Estimates for ideal, clean interfaces

face-centered cubic Rh(100)/tetragonal Mn2Au(103)
functional: ML-estimated r²SCAN+rVV10
interfacial work of separation: 4.3 J m-2